Estimated by a model fitted to DFT

We ran ML-predicted r²SCAN+rVV10 on hexagonal MoTe2(0001) covered by cubic TiRu(110) (remark: this method failed a lab check: work of separation) and found that its ideal work of separation (W_sep) is 1.71 J/m². We ran ML-predicted r²SCAN+rVV10 on anti-Ruddlesden–Popper Ca4Bi2O(001) covered by tetragonal W5Si3(100) (remark: this method failed a lab check: work of separation) and found that its ideal work of separation (W_sep) is 1.49 J/m². We ran ML-predicted r²SCAN+rVV10 on TiN(001) deposited on BaO(001) (rock salt type) (remark: this method failed a lab check: a work of adhesion's change between two substrates) and found that its separation work is 0.79 J/m². We ran ML-predicted r²SCAN+rVV10 on half-Heusler LiZnN(100) covered by tetragonal Ta4N5(001) (remark: this method failed a lab check: work of separation) and found that its ideal work of separation (W_sep) is 2.45 J/m².